Estimates for ideal, clean interfaces

| formula | method | remark | work of separation (WoS) [J m-2] |
|---|---|---|---|
| InSb(110)/CuRhO$_{2}$(10$\bar{1}$4) interface | ML-predicted r2SCAN+rVV10 | - | 1.6 |
| I4/mcm Mo2B(211) on P4/mbm RbAlF4(100) | ML-predicted r2SCAN+rVV10 | this method failed a lab check: work of separation | 0.6 |
| cubic CuI(111)B/Sb$_{2}$Te$_{2}$Se(0001) interface | ML-predicted r2SCAN+rVV10 | - | 0.3 |
| P21/m In6S7(101) on P-3m1 CaMg2As2(0001) | ML-predicted r2SCAN+rVV10 | - | 0.7 |
| Li(100)/Nb$_{6}$C$_{5}$(11$\bar{1}$) interface | ML-predicted r2SCAN+rVV10 | - | 2.5 |
| Ta$_{2}$Ni(211)/WB(112) interface | ML-predicted r2SCAN+rVV10 | - | 5.7 |
| TmTl(111)/Ag(111) interface | ML-predicted r2SCAN+rVV10 | - | 1.9 |
| KMgF$_{3}$(100)/KZnF$_{3}$(110) interface | ML-predicted r2SCAN+rVV10 | - | 0.6 |
| Pm-3m BaSnO3(100) on Fm-3m SrS(100) | ML-predicted r2SCAN+rVV10 | - | 2.3 |
| Ni$_{3}$S$_{2}$(21$\bar{3}$1)/SrPd$_{5}$(0001) interface | ML-predicted r2SCAN+rVV10 | - | 2.2 |
| HoRh(100)/ZrGeO$_{4}$(001) interface | ML-predicted r2SCAN+rVV10 | this method failed a lab check: work of separation | 3.1 |
| YCu$_{5}$(0001)/BP(110) interface | ML-predicted r2SCAN+rVV10 | this method failed a lab check: work of separation | 2.7 |
| Ir$_{3}$Si(101)/ZrH$_{2}$(112) interface | ML-predicted r2SCAN+rVV10 | - | 3.3 |
| HfC(100)/NbP(001) interface | ML-predicted r2SCAN+rVV10 | - | 5.2 |
| LaCd(110)/Ho$_{2}$O$_{2}$Se(01$\bar{1}$1) interface | ML-predicted r2SCAN+rVV10 | this method failed a lab check: work of separation | 1.5 |
| Y$_{5}$Ge$_{3}$(0001)/InP(111)B interface | ML-predicted r2SCAN+rVV10 | this method failed a lab check: work of separation | 2.4 |